compound  symmetry  system  theory  remark  result
GeS  Pnma  Cl dopant on a S site, in the growth that favours it most  ML-r²SCAN+rVV10 with HSE06 band edges  further charges may be stable  midgap formation energy 0.88 eV
Ba5Sn2S9  C2/m  Ba vacancy, in the growth that favours it most  ML-r²SCAN with HSE06 band edges  further charges may be stable  midgap formation energy 0.69 eV
YScO3  Ibca  interstitial As  an ML model of the study of a defect (r²SCAN, against HSE06's band edges)  further charges may be stable  ΔHf of the defect at EF = E_VBM + Eg/2 in its most favorable growth limit 4.11 eV
PdSiSe3  C2/m  interstitial Ag  an ML model of the study of a defect (r²SCAN+rVV10, against HSE06's band edges, with one trapped carrier's self-interaction removed)  further charges may be stable  ΔHf of the defect at EF = E_VBM + Eg/2 in its most favorable growth limit 0.62 eV
ZnP2  P43212  Sb on P's site, in the growth that favours it most  ML-r²SCAN with HSE06 band edges  further charges may be stable  midgap formation energy 0.46 eV
Mg3Al2Si3O12  Ia-3d  I dopant on an O site, in the growth that favours it most  ML-r²SCAN with HSE06 band edges  further charges may be stable  midgap formation energy 4.61 eV
MgZrN2  R3m  Zr self-interstitial, in the growth that favours it most  ML-r²SCAN with HSE06 band edges  further charges may be stable  midgap formation energy 3.42 eV
Ba4Nb2TeO12  R3m  Hf on Nb's site, in the growth that favours it most  ML-r²SCAN with HSE06 band edges  further charges may be stable  midgap formation energy -0.77 eV
MgHgZn2S4  I-42m  Zn vacancy, in the growth that favours it most  ML-r²SCAN+rVV10 with HSE06 band edges  further charges may be stable  midgap formation energy 1.80 eV
AlN  P63mc  N vacancy, in the growth that favours it most  ML-r²SCAN with HSE06 band edges  further charges may be stable  midgap formation energy 1.70 eV
In3PTe3  Cc  Nd dopant on a Te site  an ML model of the study of a defect (r²SCAN+rVV10, against HSE06's band edges)  further charges may be stable  ΔHf of the defect at EF = E_VBM + Eg/2 in its most favorable growth limit 2.41 eV
ordered As2Se0.75S2.25  P-1  S vacancy, in the growth that favours it most  ML-r²SCAN+rVV10 with HSE06 band edges  further charges may be stable  midgap formation energy 0.79 eV